Surrogate-model predictions

formula	symmetry	system	method	remark	result
monoclinic Ga2O3	-	As-on-O substitution with a single O vacancy as its nearest neighbour	ML-HSE06	-	Fermi-level-dependent binding energy at the conduction band's bottom 0.65 eV
GaN	P63mc	interstitial Bi atom in the +1 charge state, wurtzite	ML-HSE06	-	migration energy 1.48 eV
Al2O3	R-3c	+3 state of the I_O–V_O complex, corundum	ML-predicted r2SCAN	-	diffusion barrier 2.93 eV
zinc-blende GaP	-	W-on-Ga substitution as a nearest neighbour of the Zn-on-Ga substitution	estimated HSE06	shallow levels aren't counted	0/-1 level relative to the VBM 1.78 eV
HfO2	-	substitutional Lu on the Hf sublattice diffusing with a Hf vacancy carrying total charge -5, monoclinic	ML-estimated HSE06	-	migration barrier 2.92 eV
MgO	-	Cr on interstitial sites in the +2 charge state, rock-salt	ML-estimated r2SCAN	-	long-range migration barrier 0.65 eV
wurtzite AlN	-	Mn on Al's site next to Sn on Al's site	ML-predicted HSE06	-	equilibrium binding energy at the conduction band's bottom -0.21 eV
α-Ge	-	interstitial H as a nearest neighbour of one C atom in an interstitial position	ML-estimated HSE06	-	binding energy evaluated at mid-gap 2.01 eV